Surrogate-model predictions

formula	functional	remark	interfacial work of separation [J/m²]
P63/mcm Sc5Si3(0001) on P6422 TaSi2(0001)	estimated r2SCAN+rVV10	-	3.1
monoclinic Nb<sub>2</sub>Se<sub>3</sub>(10-1)/cubic Lu<sub>2</sub>Ti<sub>2</sub>O<sub>7</sub>(110) junction	estimated r2SCAN+rVV10	this method failed a lab check: work of separation	0.8
Fddd TiSi2(001) on P-31m Ta2N(10-10)	estimated r2SCAN+rVV10	-	3.8
fcc Cu(100)/cubic MgPd(110) junction	estimated r2SCAN+rVV10	-	2.7
cubic PbTiO<sub>3</sub>(100)/cubic RuS<sub>2</sub>(100) junction	estimated r2SCAN+rVV10	-	1.1
cubic La(110)/ferroelectric orthorhombic ZrO<sub>2</sub>(100) junction	estimated r2SCAN+rVV10	this method failed a lab check: work of separation	1.5
rock-salt ErAs(100)/monoclinic As<sub>2</sub>Te<sub>3</sub>(100) junction	estimated r2SCAN+rVV10	this method failed a lab check: work of separation	0.4
SnSe(100) [Pnma]/monoclinic ZnSiO<sub>3</sub>(100) junction	estimated r2SCAN+rVV10	-	0.8
rhombohedral Ti<sub>8</sub>C<sub>5</sub>(0001)/orthorhombic TcP<sub>3</sub>(100) junction	estimated r2SCAN+rVV10	this method failed a lab check: work of separation	5
rhombohedral Pt<sub>3</sub>Te<sub>4</sub>(0001)/orthorhombic La<sub>3</sub>TaO<sub>7</sub>(110) junction	estimated r2SCAN+rVV10	this method failed a lab check: work of separation	0.5
I4/mmm WSi2(101) on P42/nmc ZrO2(100)	estimated r2SCAN+rVV10	this method failed a lab check: work of separation	1.3
cubic Laves phase PrPt<sub>2</sub>(110)/cubic Sc<sub>3</sub>InN(110) junction	estimated r2SCAN+rVV10	-	3
monoclinic Cu<sub>2</sub>SiSe<sub>3</sub>(010)/monoclinic Ga<sub>2</sub>Se<sub>3</sub>(010) junction	estimated r2SCAN+rVV10	-	1.1
A15 Nb<sub>3</sub>Au(110)/orthorhombic Y<sub>3</sub>TaO<sub>7</sub>(100) junction	estimated r2SCAN+rVV10	this method failed a lab check: work of separation	2.5
orthorhombic RuGa<sub>2</sub>(001)/cubic InP(111)A junction	estimated r2SCAN+rVV10	-	1.9
fcc Th(100)/rhombohedral AgScO<sub>2</sub>(01-12) junction	estimated r2SCAN+rVV10	this method failed a lab check: work of separation	2.5